Estimated by a model fitted to DFT

[ML-HSE06] corundum (Al2O3), defect pair of the Na interstitial and a Ca atom occupying an Al lattice site: pairing energy (positive means attraction) for Ca_Al (q = -1) + Na_i (q = -1) -> (Ca_Al-Na_i) (q = -2) = 0.21 eV